About these data: all values are estimated by a machine-learned model of the named method and are neither calculated nor measured. Some random noise has been added.

As for rutile-type IrO2(100) covered first with 1.1e15 atoms/cm² of C and then with AgMg(110) (remark: this method has passed no lab check, and failed one on pairs that react), the impurity-modified work of separation with estimated r2SCAN+rVV10 comes out at about 2.79 J/m².
Checked the estimated r2SCAN bulk-to-interface segregation energy for an interface between ScGa3 (relaxed from COD 1523115) and Ge(110) containing the In_Ge substitutional defect (remark: an idealized interface) and got -0.8 eV.
Density functional theory with estimated HSE06 puts the binding energy (drop in energy from two distant neutral defects to one neutral pair) for the Ti interstitial in the first coordination shell of a single Al atom replacing Ge in Ge (Fd-3m) at about 1.4 eV.
The interfacial segregation energy obtained with estimated r2SCAN for As on a host lattice site located at the Si(110)/HfGa3 boundary (remark: an idealized interface) is -0.9 eV.
